Estimates, from a fitted model

Columns: ML-estimated refractive index; ML-estimated point of fusion [K]; ML-estimated energy gap [eV]; ML-estimated thermal conductivity k [W m⁻¹ K⁻¹]
Sr1.8Ba0.2YNbCe0.016O6.032 2.05 2600 3.92 2.26
SrYb₂Ce₄O₁₀ 2.03 2438 3.42 2.14
Rb₂MgS₂O₁₄H₁₂ 1.47 610 6.87 0.93
BeSiAs₂ (I4̄2d) 3.16 1695 1.71 59
Sr0.161Eu0.014Cd0.273Pb0.552F2 1.67 1054 5.58 0.76
CaH12N2O2Cl4 1.59 529 6.66 1.20
Rb₂NiBr₄(H₂O)₂ 1.69 596 3.46 0.80
AgF₄Sm 1.59 1135 5.21 1.26
FeH₄NF₃ 1.48 559 3.98 1.99
KNi0.8Cu0.2F3 1.48 1267 3.92 3.31
Sr₀.₃₃Ca₀.₃₂₂Mn₀.₃₂Cr₀.₀₂₈F₂ 1.44 1281 5.65 1.71
Dy₂ScAg₃Br₆O₂₁ 1.84 782 3.62 0.83
GdMn4B2BrO18 1.92 1064 2.23 2.66
LuInGeO₅ 1.90 1959 4.35 4.17
Cs₇CeMo₃S₁₄ 2.11 1098 2.04 0.76
RbY(WO4)2 2.03 1593 4.26 2.81
N2H4S3 1.86 319 3.25 2.04
(OH₄)₂SnBr₆ 1.82 376 3.60 0.75
Li₂VCO₅ 1.76 1186 2.60 2.68
HgPH₄Cl₃ (P6₃/mmc) 1.80 327 4.12 0.69
ZrGe3Cr4O14 2.18 1896 3.13 4.18
Cs₂Mg₂(TeO₄)₃ 1.79 1379 3.34 2.12
NaSr₄NbO₇ 1.93 2039 4.07 1.36
Ga₂Se₃O₁₂ 1.72 940 4.55 4.36